Estimates from a network trained on simulations for known or invented materials:

compound; symmetry; system; functional; specific surface energy [J m-2]
Mn₆O (2-1-12) surface; P-31m; -; ML-r²SCAN+rVV10; 1.66
Ca3P2S8; P-3m1; (0001) surface; ML-r²SCAN+rVV10; 0.29
Rh₅SbTe₄ (01-15) surface; R-3m; -; ML-r²SCAN+rVV10; 0.79
Mg₂CuAl (221) surface; P4/mmm; -; ML-r²SCAN; 0.90
SrCa(CO₃)₂ (10-14) surface; R-3; -; ML-r²SCAN; 0.50
Ti2CuHg; P4/nmm; (102) surface; ML-r²SCAN; 1.55
GeSO₄ (11-1) surface; P-1; -; ML-r²SCAN+rVV10; 0.24
K₁₄Mg₂ZnPd₁₀ (21-30) surface; P6₃/mmc; -; ML-r²SCAN+rVV10; 0.33
Ti₄NiO₂ (10-12) surface; P6₃/mmc; -; ML-r²SCAN; 1.90
HfTi3; P63/mmc; (10-11) surface; ML-r²SCAN; 2.12
Cu2ZnGeS4; I-42m; (112) surface; ML-r²SCAN; 0.59
KAl₃O₅ (010) surface; Pna2₁; -; ML-r²SCAN; 1.51